Within ML-r2SCAN+rVV10 with HSE06 band edges, orthorhombic Sr2Si(010) with a tetragonal ThOS(001) overlayer is found to have a band offset VBM(ThOS) − VBM(Sr2Si) of -1.98 eV.

Within ML-r2SCAN+rVV10 with HSE06 band edges, tetragonal AlGaAs2(100) [zincblende (110)] with a monoclinic TiS3(001) overlayer is found to have a band offset VBM(TiS3) − VBM(AlGaAs2) of -0.46 eV.

Within ML-r2SCAN+rVV10 with HSE06 band edges, cubic BeS(100) with a cubic ZrO2(111) overlayer is found to have a band offset VBM(ZrO2) − VBM(BeS) of -2.07 eV.

orthorhombic K2S3(110) with a trigonal BaMg2Sb2(0001) overlayer was studied in ML-r2SCAN+rVV10 with HSE06 band edges, where its band offset VBM(BaMg2Sb2) − VBM(K2S3) equals 1.14 eV.

tetragonal InGaP2(100) [zincblende (110)] with a zinc-blende ZnTe(100) overlayer was studied in ML-r2SCAN+rVV10 with HSE06 band edges, where its band offset VBM(ZnTe) − VBM(InGaP2) equals 0.20 eV.

Within ML-r2SCAN+rVV10 with HSE06 band edges, hexagonal WSe2(0001) with a cubic Gd2O3(110) overlayer, coincidence cell 2 (remark: 4f levels left out) is found to have a band offset VBM(Gd2O3) − VBM(WSe2) of -0.90 eV.

Within ML-r2SCAN+rVV10 with HSE06 band edges, tetragonal K2HgO2(001) with a tetragonal Ba2SnO4(001) overlayer is found to have a band offset VBM(Ba2SnO4) − VBM(K2HgO2) of 0.28 eV.

tetragonal RbAlF4(001) with a trigonal SrGeTeO6(11-22) overlayer was studied in ML-r2SCAN+rVV10 with HSE06 band edges, where its band offset VBM(SrGeTeO6) − VBM(RbAlF4) equals -0.11 eV.

trigonal SiO2(10-11) with a hexagonal Li3P(10-11) overlayer, coincidence cell 2 was studied in ML-r2SCAN+rVV10 with HSE06 band edges, where its band offset VBM(Li3P) − VBM(SiO2) equals 4.68 eV.

Within ML-r2SCAN+rVV10 with HSE06 band edges, rhombohedral Ga2O3(0001) with a tetragonal BiOBr(001) overlayer is found to have a band offset VBM(BiOBr) − VBM(Ga2O3) of -0.90 eV.

Within ML-r2SCAN+rVV10 with HSE06 band edges, rhombohedral ZnSnO3(11-20) with a trigonal Se(10-10) overlayer is found to have a band offset VBM(Se) − VBM(ZnSnO3) of 2.33 eV.

rhombohedral SnSb2Te4(0001) with an orthorhombic BaCO3(001) overlayer was studied in ML-r2SCAN+rVV10 with HSE06 band edges, where its band offset VBM(BaCO3) − VBM(SnSb2Te4) equals -1.27 eV.

I41/amd ScPO4(100) on P3221 SiO2(10-10) was studied in ML-r2SCAN+rVV10 with HSE06 band edges, where its band offset VBM(ScPO4) − VBM(SiO2) equals 0.32 eV.

trigonal AgScSe2(0001) with a SiC(110) [F-43m] overlayer was studied in ML-r2SCAN+rVV10 with HSE06 band edges, where its band offset VBM(SiC) − VBM(AgScSe2) equals -1.08 eV.

orthorhombic Bi2S3(100) with a tetragonal PbTiO3(100) overlayer was studied in ML-r2SCAN+rVV10 with HSE06 band edges, where its band offset VBM(PbTiO3) − VBM(Bi2S3) equals -0.15 eV.

cubic LiBr(100) with a tetragonal SrHBr(001) overlayer was studied in ML-r2SCAN+rVV10 with HSE06 band edges, where its band offset VBM(SrHBr) − VBM(LiBr) equals 0.26 eV.

Within ML-r2SCAN+rVV10 with HSE06 band edges, cubic AlAs(110) with a cubic BaS(100) overlayer is found to have a band offset VBM(BaS) − VBM(AlAs) of -1.06 eV.

tetragonal CuBSe2(110) with a rhombohedral RbTmS2(10-14) overlayer was studied in ML-r2SCAN+rVV10 with HSE06 band edges (remark: 4f levels left out), where its band offset VBM(RbTmS2) − VBM(CuBSe2) equals -0.83 eV.

rhombohedral CuInO2(01-12) with a tetragonal ZnP2(001) overlayer was studied in ML-r2SCAN+rVV10 with HSE06 band edges, where its band offset VBM(ZnP2) − VBM(CuInO2) equals 0.34 eV.

orthorhombic Cs2Se3(010) with a δ-ZnCl2(010) overlayer was studied in ML-r2SCAN+rVV10 with HSE06 band edges, where its band offset VBM(ZnCl2) − VBM(Cs2Se3) equals -3.25 eV.

ε-GaSe(0001) with a monoclinic ScAl3N4(010) [wurtzite (11-20)] overlayer was studied in ML-r2SCAN+rVV10 with HSE06 band edges, where its band offset VBM(ScAl3N4) − VBM(GaSe) equals -0.60 eV.

orthorhombic As2O5(100) with a stannite Ag2ZnSnS4(001) overlayer was studied in ML-r2SCAN+rVV10 with HSE06 band edges, where its band offset VBM(Ag2ZnSnS4) − VBM(As2O5) equals 2.98 eV.

β-TeO3(01-12) with an orthorhombic Ag2BaSnSe4(001) overlayer was studied in ML-r2SCAN+rVV10 with HSE06 band edges, where its band offset VBM(Ag2BaSnSe4) − VBM(TeO3) equals 3.19 eV.

I-42d ZnSiAs2(110) on P-3m1 SrMg2As2(10-11) was studied in ML-r2SCAN+rVV10 with HSE06 band edges, where its band offset VBM(ZnSiAs2) − VBM(SrMg2As2) equals -0.13 eV.

rhombohedral InGaZnO4(11-20) with a cubic Lu2O3(110) overlayer was studied in ML-r2SCAN+rVV10 with HSE06 band edges, where its band offset VBM(Lu2O3) − VBM(InGaZnO4) equals -0.04 eV.

Within ML-r2SCAN+rVV10 with HSE06 band edges, C2/m Sc2Si2O7(010) on P63/mmc BN(0001) is found to have a band offset VBM(Sc2Si2O7) − VBM(BN) of -0.26 eV.

Within ML-r2SCAN+rVV10 with HSE06 band edges, hexagonal ZnS(0001)B [4H polytype] with a rhombohedral GeSb2Te4(0001) overlayer, coincidence cell 2 is found to have a band offset VBM(GeSb2Te4) − VBM(ZnS) of 1.60 eV.

Within ML-r2SCAN+rVV10 with HSE06 band edges, cubic NaCl(100) with a tetragonal La2O2Te(103) overlayer is found to have a band offset VBM(La2O2Te) − VBM(NaCl) of 3.78 eV.

Within ML-r2SCAN+rVV10 with HSE06 band edges, cubic MgS(100) with a rhombohedral Sb2Te2Se(0001) overlayer is found to have a band offset VBM(Sb2Te2Se) − VBM(MgS) of 1.16 eV.

Within ML-r2SCAN+rVV10 with HSE06 band edges, rhombohedral CuAlO2(01-12) with a cubic SrF2(110) overlayer is found to have a band offset VBM(SrF2) − VBM(CuAlO2) of -4.57 eV.

Within ML-r2SCAN+rVV10 with HSE06 band edges, trigonal SrMg2N2(0001) with a tetragonal MgAs4(101) overlayer, coincidence cell 2 is found to have a band offset VBM(MgAs4) − VBM(SrMg2N2) of 0.33 eV.

Within ML-r2SCAN+rVV10 with HSE06 band edges, monoclinic Bi2In4S9(100) with a cubic SrO(100) overlayer is found to have a band offset VBM(SrO) − VBM(Bi2In4S9) of 0.72 eV.